According to ML-r2SCAN+rVV10, amorphous 27.5Al2O3·45.8ZrO2·23.5PbO·3.3Ta2O5 (remark: a learned potential made the glass) has a formation energy of -3.1 eV/atom. At the ML-r2SCAN level, a (01-15)-oriented surface of rhombohedral Sn2MnTe4 (R-3m) shows a surface energy of 0.2 J/m². According to ML-r2SCAN+D3, a-Ge11Si22As21Te23S23 (remark: a learned potential made the glass) has an estimated gap without tail states of 1.5 eV. At the ML-r2SCAN level, tetragonal SnZrRu2 (P4/mmm) shows a plasma frequency of 1.3 eV. At the ML-r2SCAN level, a (10-10)-oriented surface of hexagonal IrBS3 (P6_3/m) shows an ionization energy of 5.7 eV. At the ML-r2SCAN+rVV10 level, amorphous As51Te34Se15 (remark: a learned potential made the glass) shows a formation energy of 0.1 eV/atom. At the ML-r2SCAN+rVV10 with HSE06 band edges level, Ga2O3(100) [C2/m] on top of ZnAl2O4(100) [Fd-3m] shows a valence offset (film less substrate) of 1.0 eV. At the ML-r2SCAN level, tetragonal Zn10Zr3La14Si6 (I4/mmm) shows a bulk modulus of 59 GPa. At the ML-r2SCAN with HSE06 band edges level, a silicon atom occupying a carbon lattice site in orthorhombic magnesium sesquicarbide (Pnnm) (remark: further charges may be stable) shows a transition level above valence band (+1/0) of 0.4 eV. At the ML-r2SCAN level, Ti4GaHgAu2 (P3m1) shows a shear modulus of 44 GPa. At the ML-r2SCAN+rVV10 with HSE06 band edges level, Te vacancy in Sr2SeTe (P-4m2) (in the growth that favours it most) (remark: further charges may be stable) shows a formation energy with Fermi level in mid gap of -0.2 eV. At the ML-r2SCAN+rVV10 with HSE06 band edges level, CaGa2As2(10-14) [R-3m] on top of NdB3O6(10-1) [C2/c] (remark: 4f levels left out) shows a valence offset (film less substrate) of 5.1 eV.